Estimates, from a fitted model

Columns: ML-estimated Debye characteristic temperature [K]; ML-estimated formation enthalpy [eV/atom]; ML-estimated melting point [K]; ML-estimated highest Γ-point phonon frequency [cm^-1]
Ce4Ge2S3O7 360 -2.90 2033 640
CaSc2AlGa6Co6 380 -0.47 1362 360
Au6Ca3Rh2ScSn2 190 -0.68 1358 230
EuIr2 220 -0.58 2123 180
BaAl3Pd (space group #107) 310 -0.56 1317 290
KZr2RuO6 480 -2.78 1919 770
Sr4Sb6O19 (space group I23) 410 -2.21 1823 770
ScMnSi 470 -0.68 1770 370
Ti2AgSi 390 -0.43 1642 360
Mg2YCu2.98Pd0.02O6.85 510 -2.09 1620 660
LaAl4Ge2Rh (space group #123) 370 -0.67 1551 370
K3SmBr6 140 -2.11 938 190
Cu(SiRu)2 410 -0.42 1596 460
NdSi4Mg4 450 -0.35 1395 380
LaSnS2 240 -1.63 1439 280
SrBr (strontium monobromide) 170 -1.88 1189 130
NaSn2P2 250 -0.31 939 330
HfCu3.91Ag1.09 300 -0.14 1379 320
Fe0.74Ni0.26 410 -0.01 1579 300
Fe2Si12H13S2NO6 370 -0.76 751 2100
Na3O6SbZn2 480 -1.87 1557 610
Cu0.9Pt0.1 320 -0.07 1312 250
La2Ru2Se7 240 -1.19 1494 250
LuAgAs2 240 -0.73 1340 200
PS5 (space group #5) 200 -0.17 469 660
Ge2Cu 320 0.02 744 250
Sb0.58Bi1.34Se0.2S2.88 190 -0.31 926 320
TbZn2Ru2 260 -0.29 1487 270
CeCo2Si9 560 -0.41 1497 460
BaZn(TaO4)(OH) (space group #19) 350 -2.59 1456 1700
TbO3 (space group #176) 350 -2.46 1411 920
Ce2Ru4Ni17 360 -0.17 1514 300